ML-r²SCAN predicts that a (10$\bar{1}$3)-oriented surface of zinc selenide ZnSe [#194] has an electron work function of 5.22 eV.